Estimates, from a fitted model

ML-estimated Young's modulus E [GPa]
NbPd | 216
In2Ga4O9 | 206
KB5.17Zn0.5 | 216
Sr2Zr3Si2C2 | 164
Fe3.3Ge0.7N0.95 [I4/mcm] | 186
Ge2CS | 68
ZrAg2 | 116
NbMo2 [Fd-3m, cubic] | 190
Sm2CaAl2O7 [I4/mmm, tetragonal] | 262
La0.72Ho2.28NbO7 [C2221, orthorhombic] | 189
Sc0.3Yb1.7Si2O7 | 191
NdBrO4 | 74
Pt1.6Ti0.4O4 | 231
Sn0.93Al0.07O2 | 257
Al1.92Co0.08O3 | 361
Pt0.4Rh0.6 | 306
C0.33Hf0.05N0.58Ti0.95 | 458
TaCr2C [P63/mmc, hexagonal] | 359
Li0.97Mg0.03 [Im-3m, cubic] | 8.7
SmZn11Mo | 141
SrLa0.2Sm1.8Al2O7 [I4/mmm] | 254
Li3PrP2 | 109
TaC0.8415B0.1485 | 484
Hf0.8Zr0.2C0.14N0.77 | 403
AlSi2 [Fddd] | 120
Ti0.885Fe0.0112Cr0.1008O0.0018 [Im-3m, cubic] | 99
Fe0.95Pt0.05 | 199
TaNbMn2O8 | 190
Ni4Sb5.71Sn6.29 [Im-3, cubic] | 112
Gd3NbO7 [Fm-3m] | 184
Nb3AlBPC | 322
Mg4MnCr4N | 133